Values estimated by a neural network for materials that may not exist:

Within ML-r²SCAN, ZrN on GaAs(001) is found to have an interfacial energy γ of 1.38 J/m^2.
orthorhombic Ga2FeS5 (space group Pnma, orthorhombic) was studied in ML-r2SCAN+rVV10, where its ΔEf equals -0.58 eV atom⁻¹.
Within ML-r²SCAN, orthorhombic Sn3Rb2O4 (space group Ibam, orthorhombic) is found to have a ΔEf of -1.52 eV atom⁻¹.
a (113)-oriented tetragonal CuCsS2 surface (space group P4/nmm, tetragonal) was studied in ML-r2SCAN+rVV10, where its vacuum work function equals 4.05 eV.